Calculated results with some random noise added

beta-Ga2O3, sulfur atom occupying an oxygen site beside a magnesium atom occupying a gallium site | approximate HSE06 (remark: Mg_Ga–S_O(+5) has rearranged away from the named sites; Mg_Ga–S_O(+5) may not be converged; S_O(+4) may not be converged; the host may rearrange around S_O(+4)) | fixed-charge binding energy for Mg_Ga(+1) + S_O(+4) → Mg_Ga–S_O(+5): 3.61 eV